Machine-learning estimates for materials that may not exist

compound & symmetry & case & theory & remark & result \\
\hline
Mg2BeZnGa2Te7 & Pc & (111) surface & ML-r²SCAN+rVV10 & - & E$_{surf}$ 0.5 J m⁻² \\
CH$_3$O$_3$ & P2$_1$/c, #14 & - & ML-r²SCAN+rVV10 & - & G-modulus 11 GPa \\
titanium (Ti) & P6$_3$/mmc, #194 & dilute limit of Pd doping & ML-r2SCAN meta-GGA & - & solution energy E$_{sol}$ (elemental solute reference) -0.7 eV \\
amorphous Ge19Se63Sb18 & - & - & an ML model of a learned potential & - & mass density (ρ) 4.5 g/cm³ \\
Sn$_7$Ca$_2$SrSe$_{10}$ & P3m1, #156 & - & ML-r²SCAN+rVV10 & - & bulk modulus B 46 GPa \\
Sc$_5$Sn$_3$ on top of AlGaAs$_2$(001) & - & - & ML-r²SCAN with HSE06 band edges & this method failed a lab check & Φ$_{Bn}$ 0.6 eV \\
La$_4$N$_2$Se$_3$ & C2/m, #12 & - & ML-r2SCAN meta-GGA & without LO-TO splitting & top zone-centre optical mode 551 cm⁻¹ \\
MoY$_3$N$_4$ & Pm$\bar{3}$m, #221 & - & ML-r²SCAN, from the Fermi surface & - & average plasma frequency ω$_p$ 3.2 eV \\